* Ti2CrIn4Pd11 [Cmmm], (011) surface: ML-BEEF-vdW, on RPBE's structures ΔE_ads of N* (DFT, BEEF-vdW) -0.45 eV
* a-SiAlOxNy (Si:Al = 79:21, O:N = 17:83): ML-r2SCAN+rVV10 (remark: a learned potential made the glass) formation energy per atom (E_form) -1.41 eV atom⁻¹
* monoclinic YBiSe3 (yttrium bismuth selenide) [P21/m, No. 11], Y-site Mg: ML-HSE (remark: further charges may be stable) acceptor level (0/-) above Ev 0.04 eV
* amorphous Ni39Hf31La30 oxynitride with 26% N: ML-r²SCAN (remark: a learned potential made the glass) static relative permittivity εr 21.3
* orthorhombic Fe13H4N13 [P212121, No. 19]: ML-r2SCAN+rVV10 estimated E_gap 0.00 eV
* triclinic Cs16W7O29 (cesium tungsten oxide) [P1, No. 1]: ML-r²SCAN ε_elec from r2SCAN 2.65
* a-S33Se9Si27Te31: ML-HSE (remark: a learned potential made the glass) estimated gap without tail states 2.30 eV
* BaAgP(10-10) [P63/mmc]/BaO(100) [Fm-3m] junction: ML-r2SCAN+rVV10 with HSE06 band edges band offset VBM(BaAgP) − VBM(BaO) 2.02 eV
* KTaO3/PbTi0.75Hf0.25O3 heterojunction on NaTaO3(001): an ML model of a dielectric-dependent hybrid with spin–orbit coupling (remark: this method failed a lab check) band offset CBM(PbHf0.25Ti0.75O3) − CBM(KTaO3) -0.12 eV
* BaVSbO6 [P-31c], at 300 K: ML-r²SCAN lattice thermal conductivity κl in the absence of isotopic disorder 3.14 W/m-K
* Ge0.34375Si0.65625/Ge0.4375Si0.5625 heterojunction on Si0.5Ge0.5(001): ML-HSE06 with spin–orbit coupling (remark: this method failed a lab check) band offset CBM(Si0.5625Ge0.4375) − CBM(Si0.65625Ge0.34375) 0.09 eV
* Fe36Ir38Ta26 metallic glass: ML-r²SCAN (remark: a learned potential made the glass) density 14.90 g cm⁻³